Estimates, from a fitted model

# ML-estimated fundamental gap [electron volts]
Ho3B(SO)3 = 2.67
YGdSe3 = 1.51
Ca2Bi7HO14 = 2.75
In1.95Ge0.05O3 = 3.57
CuIn0.83Al0.17Se2 (space group I-42d, no. 122) = 1.18
BaY2HfNb2O11 = 3.81
Rb8Ba3Eu2P6O25 = 3.31
Cs2SnI5.49Br0.51 = 1.24
Ba3Ga0.6Al0.4S4Br = 3.67
Nb2PdSe2S4 = 0.76
Tl4SrSe3 = 1.07
In0.9PPd0.1 = 1.15
Rh2Se3 = 0.53
AgAl0.19Ga0.81O2 = 2.58
PdSiS3 = 2.04
Ag3LaSb0.2As1.8 = 0.25
In2K0.01Na0.99Se3.5 = 2.20
RuSi0.89Ge0.11 = 0.33
KLaSnS4 = 2.73
La1.98Pr0.02O3 (space group Ia-3, no. 206) = 5.10
LaGa3B4O12 = 5.97
Cs2Cd3(Ga4O7)4 = 3.98
Ba1.8Sr0.2GaBrN2 = 2.39
KSe2 = 1.62